The following values are all machine-learning estimates of the named functional's results, rather than calculations or measurements. Some random noise has been added.

With ML-predicted HSE06, the binding energy E_b (energy released on pairing) for neutral pair from neutral constituents for the Re(Si)–Zr(i) pair in 4H-carborundum (P63mc, no. 186) is 4.0 eV.
The binding energy (neutral pair from neutral constituents, > 0 is attractive) for the yttrium-hydrogen pair (YGa–HO) in beta-Ga2O3 (#12), according to ML-predicted HSE06, is 0.17 eV.
Result for W in an interstitial position next to an As substitutional on In (W$_{\mathrm{i}}$–As$_{\mathrm{In}}$) in indium gallium zinc oxide (P2/m, ordered alloy phase), ML-predicted HSE06 level, complex binding energy (neutral defects, energy released on pairing): 2.4 eV.
The predicted defect-defect binding energy for a complex of the Br-on-Se substitution and a single S adatom at nearest-neighbour separation in ML MoSe2 (remark: all defects neutral), using ML-predicted HSE06, is about 2.7 eV.
Going by ML-predicted HSE06, the pairing energy (neutral defects, positive = bound) for nitrogen at an interstitial site adjacent to a hydrogen atom occupying an oxygen lattice site in HfSiO4 (I41/amd) should be 4.9 eV.
Entry for the Ca-Zn pair (Ca_{Zn}–Zn_{i}) in zinc-blende ZnS (No. 216): ML-predicted HSE06 binding energy E_b (neutral pair from neutral constituents, energy released on pairing) = about 0.7 eV.
